crystal & symmetry & case & theory & remark & result \\
\hline
Fe(110) on C(111) (diamond structure) & - & - & ML-r2SCAN+rVV10 with HSE06 band edges & - & electron Schottky barrier 3.90 eV \\
TaO2(110) (P4_2/mnm)/SiO2(01-11) (P3_221) interface & - & - & ML-r2SCAN+rVV10 with HSE06 band edges & this method failed a lab check & electron Schottky barrier 3.10 eV \\
face-centered cubic palladium & - & calcium dissolved at low concentration & ML-DFT-r2SCAN & - & solution enthalpy referenced to the pure solute element -1.88 eV \\
Ba6Sr4At2H15Cl3 & #164 & (0001) surface & ML-DFT-r2SCAN & - & surface energy γ 0.19 J/m^2 \\
BaZrO3/BiLuO3 heterojunction grown on SrZrO3(001) & - & - & an ML model of a dielectric-dependent hybrid with spin–orbit coupling & this method failed a lab check & electron barrier from the first layer into the second layer -0.38 eV \\
diamond(001)/Pt3Sn interface & - & - & ML-DFT-r2SCAN & - & interfacial energy 4.13 J/m^2 \\
vanadium tungsten germanide (V12WGe3) & #47 & - & ML-DFT-r2SCAN & - & formation energy from the elements -0.30 eV atom⁻¹ \\
copper iridium oxide (CuIr2O6) & #136 & - & ML-r2SCAN+U & - & G 85 GPa \\
amorphous 66.7TiO2–14.7Ta2O5–10Nb2O5–8.7Al2O3 (mol%) & - & - & ML-DFT-r2SCAN & a learned potential made the glass & εs 22.5 \\
CaMnO2 & R-3m & at 300 K & ML-DFT-r2SCAN & - & phonon thermal conductivity of the isotopically pure crystal 6.5 W/mK \\
rubidium lithium rhenium oxide (Rb2Li3Re5O20) & #12 & - & ML-r2SCANh & without LO-TO splitting & highest Γ-point phonon frequency 1035 cm^-1 \\
SF & #1 & - & ML-r2SCAN+rVV10 & - & G 5.2 GPa \\
InBi2S4Cl & #12 & (20-1) surface, from the bulk band edges & ML-r2SCAN+rVV10 & - & IP 6.91 eV \\
europium copper arsenide (EuCu4As2) & #166 & - & ML-r2SCAN+rVV10 & without LO-TO splitting & highest Γ-point phonon frequency 217 cm^-1 \\
amorphous SiO2/HfO2 with an oxide layer of 75% Li and 25% Th & - & - & ML-DFT-r2SCAN & a learned potential made the glass; this method failed a lab check; the HfO2 is largely crystalline & threshold voltage shift -0.838 V \\
amorphous Sb40In9Se51 & - & - & ML-r2SCAN+rVV10 & a learned potential made the glass & density ρ 5.47 g/cc \\
Zn2O(MoO3) & #198 & - & ML-DFT-HSE06 & - & estimated energy gap 2.48 eV \\
ordered Mg0.8Zn0.2S & #160 & - & ML-r2SCAN+rVV10 & - & direction-averaged phonon thermal conductivity of the isotopically pure crystal at 300 K from the Boltzmann transport equation with r2SCAN 17.6 W/mK \\
Ru2MnGa & Fm-3m & - & ML-DFT-r2SCAN & - & average linear thermal expansion coefficient at 300 K 8.3 10⁻⁶/K \\
GaTaO3 & R-3 & Fe on Ga's site & an ML model of the study of a defect (r2SCAN, against HSE06's band edges) & further charges may be stable & ΔEf of the defect at midgap under optimal growth conditions for its formation 1.21 eV \\
Sc2GeTe & #166 & (11-20) surface & ML-r2SCAN+rVV10 & - & E_vac − EF 4.31 eV \\
Zn2Si2AsP3 & #24 & - & ML-r2SCAN0 & - & optical permittivity ε_opt 9.0 \\
Pt(001)/BN(0001) (layered boron nitride structure) & - & - & ML-r2SCAN+rVV10 with HSE06 band edges & - & electron Schottky barrier 4.06 eV \\
lanthanum silver antimonide (La6AgSb) & #225 & - & ML-DFT-r2SCAN & - & bulk modulus 38.2 GPa \\